Q: What does ML-r2SCAN+rVV10, from the Fermi surface give for LiY2Ge3 (space group Fddd)?
A: The mean plasma frequency is 2.37 eV.

Task: estimate the ML-r2SCAN+rVV10 with HSE06 band edges result for NbGe2(0001) [P6_222]/LiF(100) [Fm-3m] (remark: this method failed a lab check).
Answer: electron barrier 5.28 eV

Q: What does ML-r2SCAN+rVV10 with HSE06 band edges give for an In(101) coating on CaCO3(10−14) (calcite type)?
A: The electron barrier is 3.27 eV.

Task: estimate the ML-r²SCAN result for MnBe6Ga3Ni8 (space group Pmma).
Answer: bulk modulus 174 GPa

Task: estimate the ML-r²SCAN result for Ni68Si21Ta11 metallic glass (remark: a learned potential made the glass).
Answer: density 9.45 g/cm³

Q: What does an ML model of a dielectric-dependent hybrid with spin–orbit coupling give for PbSnO3/Pb0.5Ba0.5ZrO3 (substrate: CaHfO3(001)) (remark: this method failed a lab check)?
A: The electron barrier from the first layer into the second is 1.02 eV.

Task: estimate the ML-r²SCAN result for the Ni host with F solute at T = 800 K.
Answer: free energy of segregation to grain boundaries -1.42 eV

Task: estimate the ML-r2SCAN+rVV10 result for CsScB14Se6S (space group P-31m).
Answer: predicted band gap 1.67 eV